Approximate values from a learned model for possibly hypothetical materials:

ML-HSE06 run on Cd2 Cs2 O3 in Cmc21 finished: predicted Eg = 2.2 eV
ML-HSE06 run on S6F8Cl2O6 in P-1 finished: predicted Eg = 3.0 eV
ML-HSE06 run on Fe4 Gd6 O24 Pu3 in C2 finished: predicted Eg = 1.9 eV
ML-HSEsol run on Ag1 Al1 Te3 Zn1 in C2221 finished: predicted Eg = 2.0 eV
ML-HSE06 run on F8 O3 Ti10 in P-1 finished: predicted Eg = 0.3 eV
ML-GW (G₀W₀@HSE06) run on Mn3 Ni6 Se14 Sn1 in I4/mcm finished: predicted Eg = 0.4 eV
ML-DD-r2SCANH with spin-orbit coupling run on Ba2 Cs2 F34 Sb2 Zn11 in P-1 finished: predicted Eg = 7.5 eV
ML-HSE06 run on In2 O5 Pb1 in Pnma finished: predicted Eg = 1.5 eV
ML-HSE06 run on Cl4 Cs1 Li3 in P2221 finished: predicted Eg = 6.7 eV
ML-HSE06 run on BiTiSbO6 in P-31c finished: predicted Eg = 2.9 eV
ML-HSE06 run on Ba4 O15 Ta7 in I4mm finished: predicted Eg = 0.0 eV
ML-HSE06 run on As6 Nb1 O24 W3 in P1 finished: predicted Eg = 1.1 eV
ML-HSE06 run on Mg5P3 in Cm finished: predicted Eg = 0.7 eV
ML-HSE06 run on Os1 S1 Se1 in R3 finished: predicted Eg = 0.9 eV
ML-HSE06 run on O33 Ta12 Ti1 in C2 finished: predicted Eg = 2.6 eV
ML-HSE06 run on Ca1 Cl6 K1 Tl1 in P-31c finished: predicted Eg = 3.9 eV
ML-HSE06 run on Cs3 F7 Sr2 in I4/mmm finished: predicted Eg = 7.8 eV
ML-DD-r2SCANH with spin-orbit coupling run on Br5 K4 Tl1 in I-4 finished: predicted Eg = 5.6 eV
ML-HSE06 run on Br7 Cl7 Hf1 K2 Zn4 in P21/m finished: predicted Eg = 4.5 eV
ML-HSE06 run on NaCrP2Se6 in Cc finished: predicted Eg = 2.2 eV
ML-HSE06 run on O11 Si4 Te1 in P21/m finished: predicted Eg = 5.1 eV
ML-HSE06 run on Bi2 Hg1 Se4 in P3112 finished: predicted Eg = 1.3 eV
ML-HSE06 run on F7 In1 O2 Pa1 Rb2 Tl1 in Fm-3m finished: predicted Eg = 4.8 eV
ML-HSE06 run on As2 Ba3 O18 P4 in P-1 finished: predicted Eg = 6.1 eV
ML-HSE06 run on Hg4 Rb1 S2 Se4 Y1 in P-3m1 finished: predicted Eg = 1.4 eV
ML-HSE06 run on K2 O3 Sn2 in P213 finished: predicted Eg = 2.1 eV
ML-HSE06 run on RbSiH3S in P21/c finished: predicted Eg = 4.9 eV
ML-HSE06 run on Ca3Mg3(AsO4)4 in P21/c finished: predicted Eg = 5.7 eV
ML-HSE06 run on As1 Nb7 O32 V8 in P1 finished: predicted Eg = 2.0 eV
ML-HSE06+D3 run on Br6 F1 I7 O2 Ta6 in P21 finished: predicted Eg = 1.5 eV
ML-HSE06 run on Fe2 La3 Mg4 Se1 in P1 finished: predicted Eg = 0.0 eV
ML-HSE06 run on As2 Ge1 in C2/m finished: predicted Eg = 0.8 eV